Estimated by a model fitted to DFT

Pnma PtSi(101) on Fm-3m SrF2(111) by ML-r2SCAN+rVV10 (remark: this method failed a lab check: work of separation) -> work of separation 0.56 J/m²
Zr3Ge(100) [P42/n]/TiAl(110) [P4/mmm] by ML-r2SCAN+rVV10 -> work of separation 3.11 J/m²
Pnma Pt2Ge3(100) on F-43m TbNiSb(110) by ML-r2SCAN+rVV10 (remark: this method failed a lab check: work of separation) -> work of separation 2.35 J/m²
P4/nmm PbClF(001) on I-42d MgGeP2(001) by ML-r2SCAN+rVV10 -> work of separation 0.57 J/m²